Machine-learning estimates for materials that may not exist (not calculations)

MgCl2 (0001) (P-3m1)/SrAg5 (10-10) (P6/mmm) junction; ML-r2SCAN+rVV10 (remark: this method failed a lab check); work of separation W_sep 0.35 J/m2
orthorhombic CaS2O5 (Pbcn, #60); ML-r2SCAN+rVV10; predicted band-gap energy 4.45 eV
TiCu2Al on Ge(111); ML-r2SCAN with HSE06 band edges (remark: this method failed a lab check); Schottky barrier to the conduction band 0.40 eV
GaSb0.5As0.5/In0.5Al0.1875Ga0.3125As heterojunction, (001) orientation, at the in-plane lattice constant of In0.3125Ga0.6875As; ML-HSE06+SOC (remark: this method failed a lab check); ΔE_c (In0.5Al0.1875Ga0.3125As relative to GaAs0.5Sb0.5) -0.35 eV
monoclinic zinc disulfate (ZnS2O7) (P2_1/c, #14), missing S atom; ML-r2SCAN with HSE06 band edges (remark: further charges may be stable); charge-state transition level (0/-1) referenced to the VBM 3.44 eV
orthorhombic K2AsH (Pnma, #62); ML-r2SCAN+rVV10; bulk elastic modulus 14.7 GPa
monoclinic Y4PNS2 (P2/m, #10), (001) surface plane; ML-BEEF-vdW, on RPBE's structures; BEEF-vdW oxygen adsorption energy E_ads -2.36 eV
monoclinic CsPbB3F12 (Cm, #8); ML-r²SCAN; hole effective mass m_h* 14.0 m_e
Ca2Ge (I4/mcm), (001) surface; ML-r²SCAN; WF 3.62 eV
triclinic CoMg7As16O48 (P-1, #2), (001) surface plane; ML-r²SCAN; E_surf 0.95 J/m2
Sc3Sb2As3Se12 (P1); ML-r2SCAN and r2SCAN+rVV10; static k value 30.0
orthorhombic NbZr11Yb2C12 (Pmm2, #25); ML-r²SCAN; predicted band-gap energy 0.00 eV